# Output of a DFT surrogate for real and hypothetical materials

When monoclinic Ni<sub>8</sub>CrMn<sub>2</sub> (C2/m) is calculated with ML-DFT (r2SCAN), the maximum integrated spin magnetization within an atomic sphere is 3.50 μB.
When cubic SrRu<sub>4</sub>Bi<sub>12</sub> (Im-3) is calculated with ML-r2SCAN+rVV10, the ρλ is 44.7 ×10⁻¹⁶ Ω m².
When monoclinic LaBeB<sub>3</sub>O<sub>7</sub> (Pc) is calculated with ML-DFT (r2SCAN), the r2SCAN-calculated gap in the absence of spin-orbit effects is 5.51 eV.
We ran ML-hybrid DFT (HSE06) on monoclinic Ca<sub>2</sub>AlNbN<sub>4</sub> (P2<sub>1</sub>/m) and found that its calculated density is 3.87 g/cm3.